Estimates, from a fitted model

# ML-estimated energy gap [eV]; ML-estimated total thermal conductivity [W/(m K)]
Mg₀.₉₅Ba₀.₀₅MoO₄ = 4.73 2.5
Ba₂CaIn₂O₆ = 3.27 2.3
Zn₀.₃Hg₀.₇Se = 0.47 0.9
AgAsS₁.₅Se₀.₅ = 1.78 0.32
PrAg₂O₄ = 0.91 2.4
SnSbTe₃ = 0.40 0.51
Er₀.₁Eu₀.₉VO₄ = 3.28 4.2
LiTa₃(LaO₃)₄ = 1.80 1.9
Sb₂O₂Te₀.₄S₀.₆ (I4/mmm) = 1.45 1.2
SrMgGeSe4 = 2.41 1.0
CuGa₀.₈₇In₀.₁₃Se₂ = 1.57 3.7
H₃La₀.₃₉Y₀.₆₁ = 2.28 3.8
Ca₂Se₃P₂O₂ = 2.25 1.6
HCl₃ = 3.77 1.3
LiSc₀.₉Gd₀.₁As₂O₇ = 5.27 3.3
As₀.₁₃P₀.₈₇ = 0.22 12